Estimated by a model fitted to DFT

At the ML-predicted HSE06 level, the strontium-fluorine pair (Sr$_{Ga}$–F$_{i}$) in α-GaN shows a binding energy of the complex (E$_F$ at the CBM, energy cost of separating the pair) of 0.31 eV.